Surrogate-model predictions

Calculations on the Cl_O substitutional defect in the first coordination shell of Ta occupying one Al site in corundum (Al2O3) with surrogate HSE06 (remark: shallow levels aren't counted) yield a transition level above valence band (-1/-2) of 7.54 eV. Calculations on a Mo_S substitution paired with a molybdenum vacancy in bulk 2H-MoS2 with ML-estimated HSE06 (remark: shallow levels aren't counted) yield a location of ε(+1/0) above the valence band edge of 0.08 eV. Calculations on a single Ge atom replacing Al in the first coordination shell of Fe on the Al sublattice in wurtzite AlN with ML-estimated HSE06 (remark: shallow levels aren't counted) yield a +1/0 charge-state transition energy above the VBM of 2.77 eV. With ML-predicted HSE06, we obtain for an Ag_Ga substitution next to a V_Ga vacancy in wurtzite GaN (remark: shallow levels aren't counted) a 0/-1 charge-state transition energy above the VBM of 1.52 eV. Calculations on N occupying one Si site directly beside an extra Li atom between lattice sites in zinc-blende SiC with ML-estimated HSE06 (remark: shallow levels aren't counted) yield a transition level above valence band (+1/0) of 1.84 eV. Calculations on Mn on the Hf sublattice in the first coordination shell of Ta at a site normally held by Hf in HfO2 (Pca21) with ML-HSE06 (remark: shallow levels aren't counted) yield a transition level for +3/+2 relative to the VBM of 0.52 eV. With ML-HSE06, we obtain for silver at an indium site paired with magnesium in place of one indium atom in bixbyite In2O3 (remark: shallow levels aren't counted) a transition level above valence band (0/-1) of 1.17 eV. With estimated HSE06, we obtain for an extra, interstitial H atom paired with a Li interstitial in diamond (remark: shallow levels aren't counted) a transition level above valence band (+2/+1) of 0.16 eV. With estimated HSE06, we obtain for a complex of Zn substituting for Si and a Mn interstitial in silicon (remark: shallow levels aren't counted) a 0/-1 charge-state transition energy above the VBM of 1.13 eV. Calculations on one As atom in place of a host Hf atom in the first coordination shell of Si occupying one Hf site in Hf0.5Zr0.5O2 in hafnia's polar orthorhombic form, with Hf and Zr in alternate (001) planes with ML-estimated HSE06 (remark: shallow levels aren't counted) yield a transition level above valence band (+1/-1) of 3.48 eV. With ML-HSE06, we obtain for the Mn_Zn-W_Ga complex in InGaZnO4 (P2/m) (an ordered alloy) (remark: shallow levels aren't counted) a transition level above valence band (+4/+3) of 0.37 eV. Calculations on As in place of one Si atom paired with a B_Si substitution in β-Si3N4 (P63/m) with ML-predicted HSE06 (remark: shallow levels aren't counted) yield a transition level above valence band (0/-2) of 4 eV. With ML-predicted HSE06, we obtain for Ta replacing a Zr atom paired with Ta at a Zr site in monoclinic ZrO2 (remark: shallow levels aren't counted) a transition level above valence band (+2/+1) of 4.35 eV. Calculations on C on O's site next to In on Hf's site in HfSiO4 (I41/amd) with ML-predicted HSE06 (remark: shallow levels aren't counted) yield a thermodynamic +1/0 level above the valence band of 3.3 eV. Calculations on Ga substituting for Si paired with a Fe_i interstitial in α-quartz SiO2 with estimated HSE06 (remark: shallow levels aren't counted) yield a transition level for +1/0 relative to the VBM of 3 eV. Calculations on interstitial H beside a Ta_Zn substitution in wurtzite ZnO with surrogate HSE06 (remark: shallow levels aren't counted) yield a transition level above valence band (+3/+2) of 1.69 eV. With surrogate HSE06, we obtain for Al substituting for B as a nearest neighbour of Li occupying one B site in bulk hexagonal BN (remark: shallow levels aren't counted) a transition level above valence band (-1/-2) of 2.87 eV. With estimated HSE06, we obtain for interstitial Co next to interstitial La in rhombohedral LaAlO3 (remark: shallow levels aren't counted) a ε(+6/+5) referenced to the valence band edge of 0.7 eV. Calculations on one Ga atom in place of a host As atom paired with a single F atom replacing As at nearest-neighbour distance in cubic GaAs with ML-estimated HSE06 (remark: shallow levels aren't counted) yield a transition level above valence band (0/-2) of 1.16 eV. With estimated HSE06, we obtain for the Co interstitial and a vacancy left by a missing P atom on neighbouring sites in zinc-blende InP (remark: shallow levels aren't counted) a thermodynamic charge transition level (+2/+1) from the valence band of 0.61 eV. Calculations on a single Mn interstitial with Fe on the Ga sublattice as its nearest neighbour in β-Ga2O3 with ML-estimated HSE06 (remark: shallow levels aren't counted) yield a transition level above valence band (+1/0) of 3.29 eV. Calculations on a single K atom replacing Sn and the Cu_Sn substitutional defect on neighbouring sites in romarchite (SnO) with estimated HSE06 (remark: shallow levels aren't counted) yield a 0/-1 ionization level above the VBM of 0.41 eV. Calculations on substitutional Re on the W sublattice next to Sc replacing a W atom in tungstenite (WS2) (P63/mmc) with surrogate HSE06 (remark: shallow levels aren't counted) yield an energy of the 0/-1 transition above the valence band top of 0.15 eV. Calculations on C occupying one Si site with Se at a site normally held by O as its nearest neighbour in sinoite (Si2N2O) with estimated HSE06 (remark: shallow levels aren't counted) yield a position of the +2/+1 level above the VBM of 0.82 eV.